Output of a DFT surrogate for real and hypothetical materials (not first-principles results):

Within ML-r2SCAN+rVV10 with HSE06 band edges, C2/c BiO2(100) on Pn-3m Cu2O(110) is found to have a valence band offset Ev(BiO2) − Ev(Cu2O) of -1.34 eV. Within ML-r²SCAN, CuMo on a silica substrate (remark: a learned potential made the glass) is found to have an unrelaxed work of separation of 0.72 J/m². The S_Zn defect in rhombohedral Zn4TeS3 in R3m, No. 160 was studied in ML-HSE (remark: further charges may be stable), where its (0/−) defect level above the top of the valence band equals 0.69 eV. lithium cobalt oxide (0001) (R-3m) on silica(101) (P41212) was studied in ML-r2SCAN+rVV10 with HSE06 band edges, where its valence band offset Ev(LiCoO2) − Ev(SiO2) equals 2.86 eV. Within ML-r²SCAN, amorphous Al43Zr34Si23 oxide (remark: a learned potential made the glass) is found to have a dielectric constant κ (static) of 11.3. Within ML-HSE06 with spin–orbit coupling, the junction between Ga0.6875In0.3125As and Zn0.375Cd0.1875Mg0.4375Se, coherently strained to (001)-oriented InP (remark: this method failed a lab check) is found to have a valence band offset Ev(In0.3125Ga0.6875As) − Ev(Zn0.375Cd0.1875Mg0.4375Se) of 1.29 eV. hexagonal Ba3Y4Mg2ScO6 in P6/mmm, No. 191 was studied in ML-GGA-PBEsol, where its estimated E_gap equals 0.00 eV. ScPd2Ga in Fm-3m was studied in ML-PBEsol with spin–orbit coupling, where its resistivity ρ at 300 K equals 28.4 μΩ-cm. Within ML-HSE, the C_N defect in hexagonal indium mononitride (InN) in P63mc, No. 186 (remark: further charges may be stable) is found to have a (+/0) defect level above the top of the valence band of 0.25 eV. rhombohedral HfMo3(BS3)4 in R32, No. 155 (T/K = 300) was studied in ML-r2SCAN+U, where its lattice thermal conductivity without isotope scattering equals 14.6 W/m-K. Within ML-r2SCAN with HSE06 band edges, the V_Cu defect in monoclinic Cu2YSbO6 in P21/c, No. 14 (under the most favorable growth conditions for the defect) (remark: further charges may be stable) is found to have a defect formation energy E^f for a mid-gap Fermi level of 1.78 eV. Within ML-r2SCAN+rVV10, Sc0.73Al0.18P0.09O1.59 glass (remark: a learned potential made the glass) is found to have a modulus of elasticity of 128 GPa. Within ML-r²SCAN, the (100) surface of Zr2CoP in P21/m is found to have an E_vac − EF of 3.81 eV. Within ML-r²SCAN, FeB4 on CdTe(001) is found to have an interface energy of 1.86 J/m². zirconium carbide (100) (Fm-3m)/boron arsenide (110) (F-43m) was studied in ML-r2SCAN+rVV10 with HSE06 band edges (remark: this method failed a lab check), where its electron Schottky barrier equals 1.24 eV. the junction between indium phosphide and AlP0.75As0.25, coherently strained to (001)-oriented GaAs0.3125Sb0.6875 was studied in ML-HSE06 with spin–orbit coupling (remark: this method failed a lab check), where its conduction band offset Ec(AlAs0.25P0.75) − Ec(InP) equals 0.05 eV.